Estimates, from a fitted model

For each compound: ML-estimated elastic stiffness constant C11 [GPa]; ML-estimated volume per atom [Å³]; ML-estimated thermal conductivity [W/(m K)]; ML-estimated temperature of fusion [kelvin]; ML-estimated Youngs modulus [GPa]
Dy2Zr2O7 is 313 13.15 1.94 2547 232
Fe7Co2Rh2C5 is 301 9.88 9.3 1396 213
NaGaSe2 is 58 24.2 1.62 1042 36.8
Cu0.97Au0.03 is 173 11.94 308 1296 129
Cr0.8Ti0.2CoNi is 261 11.51 15.4 1449 232
Rb0.94Cs0.06Cl is 36.0 36.3 1.87 950 19.2
SbBr5 is 11.4 36.6 0.79 317 11.8
K3CoO2 is 51 21.4 1.62 1057 33.8
Ta0.95W0.05 is 282 17.96 41.7 3103 197
Ni3O is 257 10.09 24.2 1396 173
Fe2.736Mn0.114O4 is 300 10.22 8.9 1714 194
Tl2AsAuI2O10 is 61 16.42 0.74 770 42.2
TiIn0.13N0.87 [Fm-3m] is 418 10.87 10.8 2387 335
Pb0.08Cd0.92I2 is 33.0 36.9 0.59 732 22.2
W3Si [Pm-3n] is 561 14.74 35.9 2783 416
Mn2S is 138 13.95 3.54 1392 135
CaTlF3 is 94 17.35 1.38 1107 62
Si6Ir is 212 16.09 11.0 1265 166
TlCo3 is 185 13.54 14.6 1226 110
NdB2Co2P is 295 12.27 18.2 1827 231
BP0.97As0.03 is 341 11.85 219 2328 357
GaTi [Pm-3m] is 197 15.95 30.1 1734 186
Li7TaO6 is 157 9.13 2.98 1539 160
Sr3Ca6FeF20 is 133 14.12 2.17 1356 90